Estimates from a network trained on simulations for possibly hypothetical materials (not simulated directly).

[ML-DFT-r2SCAN] Mn7OsN16 (space group Pm, monoclinic): estimated energy gap = 0.00 eV
[ML-DFT-HSE06] KH3PO3F (space group P21/c, monoclinic), (102) surface, from the bulk band edges: ionization potential = 8.17 eV
[ML-DFT-r2SCAN] LaPt2 on Ge (110): areal energy density of the interface = 0.19 J/m^2
[ML-r²SCAN+rVV10] Na5YO4 (space group Pmmn, orthorhombic): incompressibility = 54 GPa
[an ML model of a dielectric-dependent hybrid + SOC] interface of Ca0.5Pb0.5HfO3 with PbSnO3 on a (001) LaLuO3 substrate (remark: this method failed a lab check): conduction band offset of PbSnO3 with respect to Ca0.5Pb0.5HfO3 = -1.95 eV
[ML-DFT-r2SCAN] LuCo2 (space group P63/mmc): estimated energy gap = 0.00 eV
[ML-r²SCAN+rVV10 with HSE06 band edges] F-43m HfPdSn(100) on Fd-3m CoAl2O4(100): valence band offset of HfPdSn with respect to CoAl2O4 = 2.34 eV
[ML-r²SCAN+rVV10 with HSE06 band edges] P3221 SiO2(10-10) on Pnma SrZnO2(001): valence band offset of SiO2 with respect to SrZnO2 = -1.88 eV
[ML-DFT-r2SCAN] a-SiO2/a-HfO2 interface with Ce–Li oxide interlayer (cation ratio 75:25) (remark: a learned potential made the glass; this method failed a lab check; the HfO2 is largely crystalline): ΔV_th = -0.605 V
[ML-DFT-r2SCAN] Li20Sr10PdSi8O36(O2)2 (space group P1, triclinic), (110) surface: E_surf = 0.85 J/m^2
[ML-DFT-r2SCAN] NaLa4GaS8 (space group I-4, tetragonal): electronic part of the relative permittivity at the r²SCAN level = 6.50
[ML-DFT-HSE06] AlCuTaSe3 (space group P21/m, monoclinic): estimated energy gap = 0.00 eV
[ML-DFT-r2SCAN] Fe3SnSi (space group P4/nmm): formation energy = 0.00 eV atom⁻¹
[ML-r²SCAN+U and HSE06] Ge11O12 (space group Cc, monoclinic): static dielectric constant = 11.7
[ML-HSE06 + SOC] interface of InGaAs (25% In) with Al0.5Ga0.5As0.4375Sb0.5625 on a (001) In0.3125Al0.6875As substrate (remark: this method failed a lab check): conduction band offset of Al0.5Ga0.5As0.4375Sb0.5625 with respect to In0.25Ga0.75As = 0.84 eV
[ML-DFT-r2SCAN] silver (space group P63/mmc, hexagonal), single aluminum impurity atom: ΔH_sol (elemental solute reference) = -0.16 eV
[ML-DFT-HSE06] VTaO5 (space group C2/c, monoclinic): estimated energy gap = 3.55 eV
[ML-r²SCAN+rVV10] C2H10Br2Cl4OS2 (space group P2/c, monoclinic): estimated energy gap = 3.03 eV
[ML-RPBE] Ca7MgZr12O32 (space group Cm, monoclinic), (010) surface: E_ad of C using RPBE = 4.27 eV
[ML-r²SCAN with HSE06 band edges] alpha-BaSn(PO4)2, Al(Sn) defect (remark: further charges may be stable): (−1/0) CTL above the VBM = 1.71 eV
[ML-r²SCAN+rVV10] HfC (110)–Pd (111) interface (remark: this method failed a lab check): interfacial cleavage energy = 4.63 J/m^2
[ML-r²SCAN+rVV10] B2NClO3F6 (space group R3, rhombohedral): rigidity modulus = 6.2 GPa
[ML-DFT-r2SCAN] CaYb4C3P2 (space group Pnma, orthorhombic): formation energy = -0.79 eV atom⁻¹
[ML-HSE06 + SOC] interface of AlAsSb (81.25% Sb) with InAsP (87.5% P) on a (001) InP substrate (remark: this method failed a lab check): conduction band offset of InAs0.125P0.875 with respect to AlAs0.1875Sb0.8125 = -0.66 eV
[ML-r²SCAN+rVV10] Pd13Zn2 (space group P-4m2): rigidity modulus = 52 GPa
[ML-DFT-r2SCAN] HfIr (space group Pm-3m, cubic), (211) surface: vacuum work function = 3.78 eV
[ML-DFT-r2SCAN] TlSbSeS (space group P21/m, monoclinic): incompressibility = 21.7 GPa
[ML-DFT-r2SCAN] Cu0.81Ni0.1Zr0.09 metallic glass (remark: a learned potential made the glass): formation energy per atom = 0.00 eV atom⁻¹
[an ML model of a dielectric-dependent hybrid + SOC] interface of KNbO3 with YInO3 on a (001) Sr0.5Pb0.5Zr0.25Ti0.75O3 substrate (remark: this method failed a lab check): conduction band offset of YInO3 with respect to KNbO3 = 2.04 eV
[ML-r²SCAN+U] Mn4Ge2HF11 (space group Pmn21, orthorhombic), neutral V(Mn) defect, Mn-rich: formation energy E_f = 3.66 eV
[ML-r²SCAN+rVV10 with HSE06 band edges] cubic ZnS (110) with a WC-type ZrTe (11-20) overlayer (remark: this method failed a lab check): E_c − E_F at the interface = 1.16 eV
[ML-r²SCAN+U] Mn16MoW7O32 (space group C2, monoclinic), (010) surface: E_surf = 1.06 J/m^2